Learned estimates of DFT results for materials that may not exist (not first-principles results):

When the Y₀.₅Bi₀.₅ScO₃/KNbO₃ interface, strained to Ba₀.₅Sr₀.₅TiO₃ (001) is calculated with an ML model of a dielectric-dependent hybrid with spin–orbit coupling (remark: this method failed a lab check), the valence-band edge of Y₀.₅Bi₀.₅ScO₃ above that of KNbO₃ is 0.89 eV.

We ran ML-DFT (r2SCAN) on BeSb₂ [P4₁2₁2, no. 92] and found that its K_0 is 49.9 GPa.

When Al–Si–O–N glass (30.5 at.% Al, 11.3 at.% Si, 37.8 at.% O and 20.4 at.% N) is calculated with ML-r2SCAN with HSE06's shift (remark: a learned potential made the glass; this method failed a lab check), the estimated E_g (Tauc) is 4.95 eV.

We ran ML-HSEsol on Li₄TeS₄ [C2/m, no. 12] and found that its estimated band gap E_g is 1.94 eV.

When the a-SiO₂/a-HfO₂ interface with Ca–Ga oxide interlayer (cation ratio 50:50) is calculated with ML-DFT (r2SCAN) (remark: a learned potential made the glass; this method failed a lab check; the HfO2 is largely crystalline), the V_th shift is -0.456 V.

When MnCr₂O₈ [P1̄, no. 2] is calculated with ML-hybrid DFT (HSE06), the estimated band gap E_g is 2.89 eV.

We ran an ML model of the study of a defect (r2SCAN, against HSE06's band edges, with one trapped carrier's self-interaction removed) on Sn on Bi's site in TlBiS2 [C2/c] (remark: further charges may be stable) and found that its defect formation energy E_f (E_F at midgap, most favorable chemical potentials) is 0.41 eV.

When Cu₃Sb₂ [P3, no. 143] is calculated with ML-r2SCAN+rVV10, the estimated band gap E_g is 0.00 eV.

When the ordered W₁.₅Mo₁.₅Te₄ (112̄3) surface [R3̄, no. 148] is calculated with ML-DFT (r2SCAN), the γ_surf is 0.33 J m-2.

When BiInO₃ (bismuth indate) [P2/m, no. 10] is calculated with ML-DFT (r2SCAN), the electron effective mass is 0.74 m₀.

When the In₀.₅₆₂₅Ga₀.₄₃₇₅As₀.₁₈₇₅P₀.₈₁₂₅/AlGaAs (6.25% Al) interface, strained to GaAs (001) is calculated with ML-HSE06 with spin–orbit coupling (remark: this method failed a lab check), the conduction-band edge of Al₀.₀₆₂₅Ga₀.₉₃₇₅As above that of In₀.₅₆₂₅Ga₀.₄₃₇₅As₀.₁₈₇₅P₀.₈₁₂₅ is 0.03 eV.

We ran ML-DFT (r2SCAN) on the MoPd₂Zn₅ (101) surface [I4/mmm, no. 139] and found that its work function is 4.40 eV.